crystal	symmetry	case	theory	remark	result
KHF2	I4/mcm	H vacancy	ML-r2SCAN with HSE06 band edges	further charges may be stable	(0/−) CTL above the VBM 3.66 eV
Cu2MgSiSeS3	Cm	Sc on Mg's site	ML-r2SCAN with HSE06 band edges	further charges may be stable	(0/−) CTL above the VBM 2.40 eV
amorphous Mo55Y45 oxide	-	-	ML-r2SCAN+rVV10	a learned potential made the glass	formation energy per atom (E<sub>form</sub>) -2.97 eV atom⁻¹
InGaSb (18.75% In)–In<sub>0.25</sub>Al<sub>0.375</sub>Ga<sub>0.375</sub>As<sub>0.25</sub>Sb<sub>0.75</sub> heterointerface (substrate: InAs(001))	-	-	ML-HSE06 + spin-orbit coupling	this method failed a lab check	VBO (In<sub>0.1875</sub>Ga<sub>0.8125</sub>Sb − In<sub>0.25</sub>Al<sub>0.375</sub>Ga<sub>0.375</sub>As<sub>0.25</sub>Sb<sub>0.75</sub>) 0.34 eV
Y<sub>6</sub>Al<sub>2</sub>Mo	Fm-3m	-	ML-r2SCAN	-	rigidity modulus 31.9 GPa
amorphous ZrAlHfO<sub>x</sub> (Zr:Al:Hf = 55:39:6)	-	-	ML-r2SCAN+rVV10	a learned potential made the glass	E-modulus 146 GPa
potassium in tantalum at 600 K	-	-	ML-r2SCAN	-	ΔG<sub>seg</sub> at grain boundaries -1.77 eV
SiBPN4	R3	-	ML-r2SCAN	-	static relative permittivity 6.7